1. a-(TeO₂)₀.₇₇₉(MgO)₀.₁₆₈(P₂O₅)₀.₀₅₃: ML-r2SCAN (remark: a learned potential made the glass) zero-frequency dielectric constant 17.8